# ML estimates for materials that may not exist

ML-r²SCAN run on CaAg2HfF8 (No. 82) finished: estimated electronic band gap = 3.0 eV
an ML model of a dielectric-dependent hybrid+SOC run on PbHfxTi1−xO3 (x = 0.25)/LaScO3 heterojunction (substrate: BiScO3(001)) (remark: this method failed a lab check) finished: Ev(PbHf0.25Ti0.75O3) - Ev(LaScO3) = 1.0 eV
ML-r2SCAN+U run on Cs2Li2CeCu2F12 (No. 2) finished: ΔHf = -3.0 eV per atom
ML-r²SCAN run on SrBe2S3 (Cmcm) finished: optical dielectric constant = 4.6
ML-r2SCAN+U run on K2IrO4 (Pnma) finished: G = 14 GPa
ML-r²SCAN run on Hf3Si2 deposited on InAlP2(110) finished: interface energy E_int = 0.6 J/m²
ML-r²SCAN run on ScPd6Pt (P4/mmm) finished: Drude plasma frequency = 4.3 eV
ML-r²SCAN run on Y2Hf2O5S2 (No. 139) finished: CBM effective mass = 0.7 m0
ML-r2SCAN+rVV10 run on amorphous In0.74Si0.19Hf0.07O1.63 (remark: a learned potential made the glass) finished: E-modulus = 102 GPa
ML-r2SCAN with HSE06 band edges run on ScIr deposited on Si(001), with interfacial Zn (remark: this method failed a lab check) finished: Schottky barrier height for electrons = 0.3 eV
ML-r²SCAN run on Ca3FeCo6P6 (No. 10) finished: Drude plasma frequency = 2.6 eV
ML-r²SCAN run on Cs2VO3 (No. 12) finished: incompressibility = 34 GPa
ML-HSE run on Rb14SiAs4W7S32 (No. 31), (100) face, from the bulk band edges finished: valence band maximum below the vacuum level = 5.0 eV
ML-r2SCAN+rVV10 with HSE06 band edges run on Pm-3m RbCaF3(110) on Pnma BaCu2S2(100) finished: Ev(RbCaF3) - Ev(BaCu2S2) = -5.3 eV
ML-r2SCAN+rVV10 run on RbNa2TlI4 (No. 10) finished: effective hole mass = 1.5 m0
ML-r²SCAN run on La3Ag4Sn4 (Immm) finished: G = 40 GPa
ML-HSE06+SOC run on In0.75Ga0.25As0.75P0.25/GaAs1−xSbx (x = 0.375) heterojunction (substrate: GaP(001)) (remark: this method failed a lab check) finished: Ec(GaAs0.625Sb0.375) - Ec(In0.75Ga0.25As0.75P0.25) = 0.4 eV
ML-r²SCAN run on AcGa2 (No. 147) finished: G = 43 GPa
ML-r²SCAN run on Ca (No. 229), manganese dissolved at low concentration finished: heat of solution with respect to the pure elemental solute = 0.7 eV
an ML model of a dielectric-dependent hybrid+SOC run on β-(AlxGa1−x)2O3 (x = 0.125)/β-Al1.25In0.25Ga0.5O3 heterojunction (substrate: β-Al0.5Ga1.5O3(−201)) (remark: this method failed a lab check) finished: Ec(β-Al1.25In0.25Ga0.5O3) - Ec(β-Al0.25Ga1.75O3) = 0.6 eV
ML-r²SCAN run on Cu2GeS3 (No. 9) finished: isotopically pure average lattice thermal conductivity at room temperature (r2SCAN, BTE) = 6 W/(m·K)
ML-r2SCAN+rVV10 with HSE06 band edges run on Pt3Sn(111) coating on HfO2(−111) (baddeleyite structure) finished: Schottky barrier height for electrons = 2.5 eV
ML-RPBE run on Cu2MgGa (P63cm), (10-10) surface finished: RPBE ΔE_ads(*H) = -0.2 eV
ML-r2SCAN with HSE06 band edges run on Mo deposited on AlGaN2(000-1) (remark: this method failed a lab check) finished: Schottky barrier height for electrons = 1.9 eV
ML-r²SCAN run on NbPdF6 (No. 2), at 300 K finished: κ_lat without phonon-isotope scattering = 2.1 W/(m·K)
ML-r2SCAN+rVV10 run on BaMnBr3 (No. 62) finished: incompressibility = 32 GPa
ML-r²SCAN run on amorphous Al0.71Si0.13Hf0.08Ta0.08O1.685 (remark: a learned potential made the glass) finished: DC dielectric constant = 9
ML-r²SCAN run on La2IrGe3 (No. 25) finished: estimated electronic band gap = 0.0 eV
ML-r2SCAN with HSE06's shift run on amorphous Hf0.61Ti0.25Ge0.08Al0.06O1.97 (remark: a learned potential made the glass; this method failed a lab check) finished: estimated Tauc band gap = 4.3 eV
ML-r2SCAN, quasi-harmonic to first order run on BaCaSc2O2F6 (No. 99) finished: average linear CTE at room temperature (r2SCAN) = 16 ×10⁻⁶ K⁻¹
ML-r2SCAN+rVV10 run on Ca4In2Bi5 (No. 11) finished: ΔHf = -0.7 eV per atom
ML-r2SCAN+rVV10 with HSE06 band edges run on Co2Si(100)/Cu2O(110) contact (remark: this method failed a lab check) finished: Schottky barrier height for electrons = 0.9 eV